Hg₂RaF₆ (space group P4̄n2) was studied in ML-G0W0 with spin-orbit coupling, where its estimated energy gap equals 4.5 eV.
PdIn2Te6 (space group P-31m) was studied in ML-HSE06, where its estimated energy gap equals 0.0 eV.
NaPF₆ (space group R3̄) was studied in ML-HSE06, where its estimated energy gap equals 10.0 eV.
Cu2PtSe (space group F-43m) was studied in ML-HSE06, where its estimated energy gap equals 0.0 eV.
AgLiF₄ (space group Cmce) was studied in ML-GW (G0W0 from HSE06), where its estimated energy gap equals 5.4 eV.
Li8Cr5O10 (space group Cm) was studied in ML-HSE06, where its estimated energy gap equals 2.5 eV.
AgGaSc₃K₃O₈ (space group P1̄) was studied in ML-HSEsol, where its estimated energy gap equals 4.2 eV.
Within ML-HSE06, Ga₅In₅Ho₆O₂₄ (space group Pccn) (remark: 4f levels left out) is found to have an estimated energy gap of 4.1 eV.
Sr2CaAlO4F (space group Fmmm) was studied in ML-HSE06, where its estimated energy gap equals 6.2 eV.
NaFrAs₈Cl₂O₁₂ (space group Pm) was studied in ML-HSE06, where its estimated energy gap equals 4.5 eV.
CoSc₂CaAs₂O₁₀ (space group P1̄) was studied in ML-HSE06, where its estimated energy gap equals 4.7 eV.
Within ML-HSE06, Cr4HfSe8 (space group P-3m1) is found to have an estimated energy gap of 0.1 eV.
MgLi₃Fr₄AsTe₃ (space group P2₁/m) was studied in ML-HSE06+D3, where its estimated energy gap equals 2.2 eV.
Within ML-HSE06, CaZrCu3NiAs2O12 (space group P-1) is found to have an estimated energy gap of 3.4 eV.
Within ML-HSE06, Lu₃Sb₅O₁₂ (space group I4̄3m) is found to have an estimated energy gap of 4.3 eV.
Ag2H19C15ClO (space group P-1) was studied in ML-HSE06, where its estimated energy gap equals 4.1 eV.
Within ML-HSE06, PbHf(AsO4)2 (space group C2/m) is found to have an estimated energy gap of 5.3 eV.
W₂Nb₃KO₁₄ (space group R3̄m) was studied in ML-HSE06, where its estimated energy gap equals 3.6 eV.
C₁₈H₂₀Br₆P₂O₂Pt (space group P1̄) was studied in ML-HSE06, where its estimated energy gap equals 3.4 eV.
TiCs₄F₁₀ (space group C2) was studied in ML-HSE06, where its estimated energy gap equals 3.4 eV.
Al2Bi2Te2Mo3O18 (space group P2) was studied in ML-HSE06, where its estimated energy gap equals 3.0 eV.
Within ML-GW (G0W0 from r²SCAN), Li4Al7Ga7Ge5O33 (space group P-1) is found to have an estimated energy gap of 6.4 eV.
Within ML-GW (G0W0 from r²SCAN), Sc₂Y₄C₃N₆O₆ (space group Fmmm) is found to have an estimated energy gap of 4.8 eV.
Within ML-HSE06, TbO₄N (space group Aem2) (remark: 4f levels left out) is found to have an estimated energy gap of 4.7 eV.
ReCaKO₅ (space group P6₃/mmc) was studied in ML-HSE06, where its estimated energy gap equals 3.4 eV.
CsKSbAsSe6 (space group Cmce) was studied in ML-HSE06, where its estimated energy gap equals 1.5 eV.
Within ML-HSE06, Bi₆Sn₃Ni₃Ti₂ (space group Cmcm) is found to have an estimated energy gap of 0.0 eV.
Zr₂MnO₆ (space group I4₁/amd) was studied in ML-HSE06, where its estimated energy gap equals 2.5 eV.
Within ML-GW (G0W0 from r²SCAN), CsNdS2 (space group R-3m) (remark: 4f levels left out) is found to have an estimated energy gap of 3.7 eV.
In₂LiPN₄ (space group I4̄) was studied in ML-HSE06, where its estimated energy gap equals 2.6 eV.
Within ML-HSE06, Cr₂CuPS₂ (space group Cc) is found to have an estimated energy gap of 0.6 eV.
InTaBa₄O₈ (space group Cmmm) was studied in ML-GW (G0W0 from HSE06), where its estimated energy gap equals 5.9 eV.